# Output of a DFT surrogate for possibly hypothetical materials

ML-r2SCAN+U run on Ag2HfF8 (P-3m1), (0001) surface, from the bulk band edges finished: ionization potential = 8.8 eV
ML-HSE run on Li2CuF4(010) (#14), from the bulk band edges finished: ionization potential = 8.3 eV
ML-r2SCAN+U run on ZnSi(BO3)2(21-31) (#148), from the bulk band edges finished: ionization potential = 8.5 eV
ML-HSE run on Bi(N3)3(010) (#2), from the bulk band edges finished: ionization potential = 7.6 eV
ML-HSE run on Ni2Pd3O8 (C2/m), (101) surface, from the bulk band edges finished: ionization potential = 7.5 eV
ML-r²SCAN run on Cs4MgBi2(100) (#14), from the bulk band edges finished: ionization potential = 2.0 eV
ML-r²SCAN run on Na4MgCdGe2S8(100) (#86), from the bulk band edges finished: ionization potential = 6.3 eV
ML-r²SCAN run on RbYbO2(10-11) (#166), from the bulk band edges finished: ionization potential = 2.4 eV
ML-HSE run on dolomite-type MnSn(BO3)2(21-31), from the bulk band edges finished: ionization potential = 7.4 eV
ML-r²SCAN run on KNbBSeO2(101) (#11), from the bulk band edges finished: ionization potential = 3.5 eV
ML-HSE run on Mg5Te4Se(110) (#139), from the bulk band edges finished: ionization potential = 5.1 eV
ML-HSE run on AgTmS2(20-3) (#5), from the bulk band edges (remark: 4f levels left out) finished: ionization potential = 6.0 eV
ML-r²SCAN run on BaV2TeO8(111) (#14), from the bulk band edges finished: ionization potential = 7.1 eV
ML-HSE run on P2Pt2O7(0001) (#164), from the bulk band edges finished: ionization potential = 7.4 eV
ML-r²SCAN run on SiB12C2(201) (#8), from the bulk band edges finished: ionization potential = 5.8 eV
ML-r2SCAN+rVV10 run on TiRuSi2Se6 (R3), (2-1-13) surface, from the bulk band edges finished: ionization potential = 5.5 eV
ML-HSE run on HgMgS2(010) (#8), from the bulk band edges finished: ionization potential = 6.6 eV
ML-HSE run on Ba2SrUO6(100) (#225), from the bulk band edges finished: ionization potential = 5.0 eV
ML-HSE run on Fr3Nb3O6(GaO3)2 (P-62m), (10-11) surface, from the bulk band edges finished: ionization potential = 6.4 eV
ML-r2SCAN+rVV10 run on FeIn2S4 (I-42m), (110) surface, from the bulk band edges finished: ionization potential = 5.6 eV
ML-HSE run on CuCrO2(10-16) (#194), from the bulk band edges finished: ionization potential = 5.3 eV
ML-HSE run on Mn(AsO4)F(12-2) (#2), from the bulk band edges finished: ionization potential = 9.3 eV
ML-HSE run on GaGe2TaO8(100) (#119), from the bulk band edges finished: ionization potential = 9.2 eV
ML-r²SCAN run on SrMnSbH(001) (#129), from the bulk band edges finished: ionization potential = 3.4 eV
ML-HSE run on Zn2AlSiPSe4(111) (#21), from the bulk band edges finished: ionization potential = 6.3 eV
ML-r²SCAN run on H2PbO2(001) (#2), from the bulk band edges finished: ionization potential = 5.3 eV
ML-r²SCAN run on MgCr2Nb2S8(051) (#44), from the bulk band edges finished: ionization potential = 5.5 eV
ML-HSE run on NaLuW2O8(210) (#82), from the bulk band edges finished: ionization potential = 8.8 eV
ML-HSE run on CaBiNO5(110) (#15), from the bulk band edges finished: ionization potential = 6.8 eV
ML-r²SCAN run on CdZn3S4(100) (#31), from the bulk band edges finished: ionization potential = 6.3 eV
ML-r²SCAN run on ZnWSiN4(01-18) (#146), from the bulk band edges finished: ionization potential = 6.4 eV
ML-HSE run on NaTlSe (Pnma), (100) surface, from the bulk band edges finished: ionization potential = 4.1 eV